HfCo4Ga8 in R3, no. 146 | ML-r²SCAN | incompressibility: 138 GPa
Y3Ge4P5S18 in P21/c | ML-r²SCAN | incompressibility: 21.1 GPa